Surrogate-model predictions for materials that may not exist:

ML-r2SCAN+rVV10 predicts that Hf0.62Si0.31Ta0.07O2.04 glass (remark: a learned potential made the glass) has a Young's modulus of 110 GPa.

an ML model of a dielectric-dependent hybrid+SOC predicts that AgNbO3/SrSn0.5Ge0.5O3 on Ba0.5Ca0.5TiO3(001) (remark: this method failed a lab check) has a conduction band offset Ec(SrSn0.5Ge0.5O3) − Ec(AgNbO3) of 0.34 eV.